Please note that all values here are machine-learned estimates of the indicated method's results, not actual calculations or measurements. Some random noise has been added.

The short answer is that the surrogate HSE06 neutral complex binding energy for S occupying one Ge site and the Se-on-Si substitution side by side in SiGe is 1.8 eV.
For reference, the surrogate HSE06 total binding energy (neutral cluster relative to all its separate neutral parts, positive if bound) for the N3SnV complex in Ge (Fd-3m) is 5.8 eV.
For the neutral-interstitial binding energy for the Pt_i defect held at a vacant site bordered by four Sn in substitutional positions in Si, the surrogate HSE06 value is 1.8 eV.
For one In atom in place of a host Si atom with a single vanadium atom replacing Si as its nearest neighbour in Si (Fd-3m), surrogate HSE06 gives the neutral binding energy (referenced to the two isolated neutral defects, positive if pairing is favoured) as 1.7 eV.
We report the surrogate HSE06 binding energy of the added interstitial for the complex formed when vanadium at an interstitial site joins a vacancy decorated with two Ge on adjacent substitutional sites in Si (remark: all defects neutral) as 3.47 eV.
For substitutional C on the Ge site directly beside an interstitial Zr atom in germanium, surrogate HSE06 gives the pair stabilization energy (energy saved by combining two neutral defects into a neutral complex) as 1.3 eV.
[surrogate HSE06] The pair binding strength (energy by which the neutral pair lies below its separate neutral constituents) for Li at an interstitial site and a single Pt atom replacing Ge in adjacent positions in the SiGe lattice is about 1.2 eV.
The surrogate HSE06 data give the capture energy (drop in energy on adding one neutral interstitial to the neutral cluster) for the Mo_i defect trapped by a vacancy whose nearest neighbours include two As in germanium as 2.5 eV.
Modelling a complex of one S atom in an interstitial position and one Fe atom in an interstitial position at nearest-neighbour separation in SiGe with surrogate HSE06, one finds that the pair binding strength (energy by which the neutral pair lies below its separate neutral constituents) is about 1.5 eV.
With exchange and correlation described by surrogate HSE06, the pairwise binding energy for substitutional Pd on the Ge site with the Li_i defect as its nearest neighbour in germanium (remark: all defects neutral) is about 1.4 eV.
In the case of the vacancy-centred C2Be2V cluster in silicon, the overall cluster binding energy (all species neutral, positive when more stable than the fully separated parts) from surrogate HSE06 is 4.2 eV.
Property: binding energy (separated minus paired, all defects neutral); system: a defect pair in germanium with the Nb-on-Ge substitution next to a substitutional vanadium atom; surrogate HSE06 value: 1.2 eV.
Surrogate HSE06 predicts the total neutral-cluster binding energy for a vacancy decorated with two As and one Sb on adjacent substitutional sites in silicon to be 5.15 eV.
For the pair binding energy (neutral charge states, negative if unbound) of Cu on the Si sublattice in the first coordination shell of an extra Cu atom between lattice sites in Si, surrogate HSE06 yields 1.53 eV.
